# Output of a DFT surrogate for materials that may not exist (not simulated directly)

1. CaCoCsF6 in C2/c: ML-DFT-r2SCAN bulk modulus B_0 35.5 GPa
2. amorphous Sb63As3Te34: ML-DFT-r2SCAN (remark: a learned potential made the glass) total dielectric constant (electronic + ionic) 41.8
3. largely disordered PbTa gate on a-Al2O3, interfacial oxygen 2 nm⁻²: ML-DFT-r2SCAN (remark: a learned potential made the glass; this method failed a lab check) effective work function 4.13 eV
4. BiMn4O12Sr3 in P-42m: ML-r²SCAN+U plasma energy 2.87 eV
5. Rh(001)/Si-ended W5Si3-structured W5Si3(110): ML-r²SCAN+rVV10 (remark: this method failed a lab check) work of separation 4.88 J m⁻²
6. glassy germanium-arsenic-selenium-sulfur (20 at.% Ge, 34 at.% As, 4 at.% Se and 42 at.% S): an ML model of a learned potential density 3.38 g/cm3
7. GaAs0.5625Sb0.4375/In0.4375Al0.5Ga0.0625As0.375P0.625 heterostructure (substrate: In0.625Al0.375As(001)): ML-HSE06 with spin–orbit coupling (remark: this method failed a lab check) valence band offset ΔE_v (positive if lower in In0.4375Al0.5Ga0.0625As0.375P0.625) 0.74 eV
8. K in Pt at 550 K: ML-DFT-r2SCAN free energy of grain boundary segregation -1.32 eV
9. glassy gallium-germanium-selenium (16 at.% Ga, 20 at.% Ge and 64 at.% Se): ML-DFT-HSE06 (remark: a learned potential made the glass) estimated E_gap (excl. tail states) 2.21 eV
10. c-BN(110) covered by TiIr3(100): ML-r²SCAN+rVV10 with HSE06 band edges (remark: this method failed a lab check) Schottky barrier Φ_n 3.20 eV
11. B6NbSc2 in P6/mmm, (0001) slab: an ML model of the study of adsorption in HSE06+D4 (starting from r²SCAN's structures) ΔE_ads of Cl (HSE06-D4) -3.25 eV
12. amorphous Al74Mg16Sc10 oxide: an ML model of a learned potential density 3.01 g/cm3
13. Rh2Si2Sm in I4/mmm: ML-DFT-r2SCAN E_form -1.18 eV atom⁻¹
14. glassy Si30.9Ge7.3O32.8N29.1: ML-r²SCAN+rVV10 (remark: a learned potential made the glass) formation energy E_f -1.78 eV atom⁻¹
15. CuSi2 in Fd-3m, (100) slab: ML-DFT-r2SCAN WF 4.65 eV
16. Cu8Al in I4/mmm: ML-DFT-r2SCAN E_form -0.08 eV atom⁻¹
17. TlBiS2(10-14) grown on As2Te3(001): ML-r²SCAN+rVV10 (remark: this method failed a lab check) work of separation 0.41 J m⁻²
18. NaAu2F8 in P-1: ML-DFT-HSE06 estimated energy band gap 2.27 eV
19. S6TaV2 in P-1, Ta–V antisite pair, charge: 0: ML-r²SCAN+rVV10 close anti-site pair energy 0.13 eV
20. CaO3Ti in Pm-3m: ML-r²SCAN+rVV10 estimated energy band gap 2.38 eV
21. Sc(0001)/rock salt-structured HfC(001): ML-r²SCAN+rVV10 (remark: this method failed a lab check) work of separation 2.90 J m⁻²
22. O13RaTi6 in C2/m: ML-r²SCANh (remark: without LO-TO splitting) highest optical phonon frequency at Γ 875 cm-1
23. film of trigonal GeO2(10-10) on CuAlSe2(110): ML-r²SCAN+rVV10 with HSE06 band edges valence band offset ΔE_v (positive if lower in CuAlSe2) -3.07 eV
24. VPt8 in I4/mmm, (411) surface: ML-DFT-r2SCAN surface energy 2.00 J m⁻²